Estimates, from a fitted model

Each compound, then its ML-estimated bandgap [electron-volts]
CaTmAs2O6: 4.22
Sr4Se0.82S0.18O3 [R-3m]: 3.92
MgC0.8Pd0.2O3 [R-3c]: 3.19
PrCdSeO: 2.20
Nd6Ni3S10: 1.04
K3S11Ta2Te [Cc]: 2.11
Cd1.88Zn0.12HgS3: 1.69
Li2HgBr4: 3.47
PdTiO4: 1.46
K2Ba3S4: 3.48
Ga0.93Dy0.07VO4: 3.08
SbNO: 2.59
La1.2Al0.8S3: 3.01
K2Y2Sb2S9: 2.07
Na2Ga2Ge0.96Al0.04S6: 3.29
Mo0.17O2Si0.83: 3.26
K0.99Cs0.01GaSe2: 2.70
CsSmMgS3: 3.42
Ag2Hg3Se4: 0.72
Cs2Cu2Te4Ti: 1.44
Be3Ga2Si6O18: 8.19
Cs2NaY0.25Sc0.75I6 [P21/c]: 3.05
HS5Ag6P: 2.06
CuRbSeF: 1.45
Ba6Ge6Se17 [P212121]: 2.03
Li2Gd2As2Se9: 1.50
HgCdTe1.9Se0.1: 0.40
Cs2SnGeBr5.88F0.12: 2.03
FeCe4OS6: 1.55
Hg0.08Ca0.92BiO2Cl: 3.46
CdTe0.62O0.38 [P63mc]: 1.08
Cs2SnBr2.73Cl3.27: 3.64